The (001) surface of RbBe4P3 (P4/mmm) was studied in ML-DFT (r2SCAN), where its ionization potential equals 1.2 eV.

Within ML-r2SCAN+rVV10, the (211) surface of Cs2Se (I4/mcm) is found to have an ionization potential of 2.7 eV.

Within ML-DFT (r2SCAN), orthorhombic Ca2Ge(001) surface is found to have an ionization potential of 2.7 eV.

Within ML-DFT (r2SCAN), the (10-10) surface of Gd3CuSiS7 (P63) is found to have an ionization potential of 5.7 eV.

Within ML-DFT (r2SCAN), the (001) surface of CsTaO3 (P4mm) is found to have an ionization potential of 3.5 eV.

The (01-12) face of trigonal Y2O2(O2) (P3121) was studied in ML-DFT (r2SCAN), where its ionization potential equals 5.2 eV.

The (010) surface of NaInMgWO6 (Pc) was studied in ML-DFT (r2SCAN), where its ionization potential equals 6.7 eV.

triclinic Na4SiCS6(100) surface (P-1) was studied in ML-r2SCAN+rVV10, where its ionization potential equals 5.2 eV.